Compound	Symmetry	System	Functional	Remark	Result
CdVMg<sub>3</sub>Cs<sub>2</sub>GeS<sub>6</sub>	P2<sub>1</sub>/c	-	ML-r²SCAN+rVV10	-	valence-band hole effective mass 7.6 mₑ
In<sub>4</sub>CdSb<sub>4</sub>Se	I-43m	-	ML-DFT (r2SCAN)	-	formation energy per atom -0.29 eV per atom
AlRu<sub>3</sub>O<sub>4</sub>	Cmmm	-	ML-hybrid DFT (HSE06)	-	predicted E<sub>g</sub> 0.00 eV
CaSi<sub>2</sub>S<sub>5</sub>	C2/m	-	ML-DFT (r2SCAN)	without LO-TO splitting	top zone-centre optical mode 647 1/cm
CuHgMgTe3	C2/m	(104) surface	ML-r²SCAN+rVV10	-	surface energy per unit area 0.34 J m⁻²
a-SiO<sub>2</sub>/a-HfO<sub>2</sub> heterostructure with a ternary oxide interlayer of 75 cation% Ta and 25 cation% C	-	-	ML-DFT (r2SCAN)	a learned potential made the glass; this method failed a lab check; the HfO2 is largely crystalline	ΔV<sub>T</sub> -0.316 V
a-Se<sub>45</sub>Ge<sub>28</sub>As<sub>27</sub>	-	-	ML-r²SCAN with HSE06's shift	a learned potential made the glass; this method failed a lab check	predicted Tauc gap 1.18 eV
Mg3NiSb2N6	P21	(001) surface	ML-DFT (r2SCAN)	-	DFT-r2SCAN adsorption energy of atomic hydrogen -1.12 eV